Estimates for ideal, clean interfaces

Fm-3m NiSi2(111) on P63/mmc Ti(10-10) | ML-r2SCAN+rVV10 | work of separation: 4.07 J/m²
cubic AlAs(110)/rhombohedral InSe(0001) | ML-r2SCAN+rVV10 | work of separation: 0.17 J/m²
orthorhombic Ni2Si(101)/tetragonal AgInS2(110) | ML-r2SCAN+rVV10 (remark: this method failed a lab check: work of separation) | work of separation: 1.71 J/m²
Sn(100) coating on rutile-structured RuO2(110) | ML-r2SCAN+rVV10 (remark: this method has passed no lab check, and failed one on pairs that react) | work of separation: 1.68 J/m²
P63/mmc Co(0001) on I4/mmm TaNi2(110) | ML-r2SCAN+rVV10 | work of separation: 4.59 J/m²
hexagonal Ti(0001)/tetragonal Ba2Nb5O9(001) | ML-r2SCAN+rVV10 | work of separation: 2.82 J/m²
cubic Si(111)/InSe(0001) [P63/mmc] | ML-r2SCAN+rVV10 | work of separation: 0.95 J/m²
CoAl(110) coating on zabuyelite-structured Li2CO3(001) | ML-r2SCAN+rVV10 (remark: this method failed a lab check: a work of adhesion's change between two substrates) | work of separation: 0.37 J/m²